tetragonal WSi₂(001)/tetragonal Cu₂HgGeS₄(110) stack
functional: ML-r2SCAN+rVV10 with HSE06 band edges
remark: this method failed a lab check
n-type barrier height: 0.30 eV

Ba₃GaO in Pm3̄m
functional: ML-DFT (r2SCAN)
estimated VBM–CBM gap: 0.00 eV